crystal	functional	remark	result
Al₀.₅B₀.₅O₀.₃₃N₀.₇₈ on top of Ga₂AsP	ML-r2SCAN with hybrid band edges	a learned potential made the glass; this method failed a lab check	conduction-band offset (Al₀.₅B₀.₅O₀.₃₃N₀.₇₈ minus Ga₂AsP) 1.9 eV
Lu₀.₉Ca₀.₁O₁.₄₅ on top of GaN	ML-r2SCAN with hybrid band edges	a learned potential made the glass; this method failed a lab check	conduction-band offset (Lu₀.₉Ca₀.₁O₁.₄₅ minus GaN) 1.3 eV
amorphous La0.6B0.4O1.5 on monolayer WS2	ML-r2SCAN with hybrid band edges	a learned potential made the glass; this method failed a lab check	conduction-band offset (La₀.₆B₀.₄O₁.₅ minus WS₂) 3.4 eV
BNbO₄ on top of 4H-SiC	ML-r2SCAN with hybrid band edges	a learned potential made the glass; this method failed a lab check	conduction-band offset (BNbO₄ minus 4H-SiC) 0.2 eV